crystal & space group & case & method & result \\
\hline
Ga₂PtCoO₆ & Pna2₁, No. 33 & - & ML-r2SCAN+U & valence-band hole effective mass 7.5 m_0 \\
IrAs₂ & P2₁/c, No. 14 & (010) facet, from the bulk band edges & ML-r2SCAN & ionization energy 5.60 eV \\
Al₃Rh₂Sc & R3m, No. 160 & - & ML-r2SCAN & plasma frequency 3.59 eV \\
CdAl2GeP4 & I-42m & - & ML-r2SCAN, over all directions & m_e* 0.44 m_0 \\